V2Se2S6 [P21/c], (010) surface, from the bulk band edges
functional: ML-HSE06
electron affinity: 4.17 eV

Rb4CsCl5 [I4/m]
functional: ML-r²SCAN shifted to the HSE06 gap+SOC
birefringence at long wavelengths: 0.0010

C<sub>7</sub>H<sub>8</sub>KNO<sub>3</sub> [P2<sub>1</sub>/c]
functional: ML-r²SCAN+SOC
valence spin splitting coefficient α: 0.0000 eV Å

La<sub>4</sub>N<sub>2</sub>Se<sub>2</sub>S [C2/m]
functional: ML-r²SCAN+rVV10 and r²SCAN
hole Frohlich coupling: 1.91

Zn<sub>2</sub>FePO<sub>6</sub> [R3]
functional: ML-r²SCAN+U and HSE06
largest shear d: 18.5 pC/N

Zr3Si4 [Immm]
functional: ML-r²SCAN
width of hyperbolic range: 0.000 eV

Pb<sub>2</sub>ScS<sub>3</sub> [P-3m1]
functional: ML-r²SCAN
mean interband ε2 from 800 to 2500 nm: 2.0

ScSe2Sn [Cmcm]
functional: ML-r²SCAN+rVV10
states at Fermi level: 0.269 per eV per atom

Ag(111) on Ga2O3(010) (β-gallia structure)
functional: ML-r²SCAN+rVV10
spacing: 2.14 Å

InGeF<sub>5</sub> [P2<sub>1</sub>/c]
functional: ML-r²SCAN
total infrared intensity: 2006 km/mol

CsRbWF<sub>6</sub> [P-31c]
functional: ML-r²SCAN+U
electron mass (along c): 19.3 m_e

Li<sub>2</sub>ZnW<sub>2</sub>O<sub>8</sub> [P2<sub>1</sub>/m]
functional: ML-r²SCAN
estimated band gap with spin-orbit coupling: 3.66 eV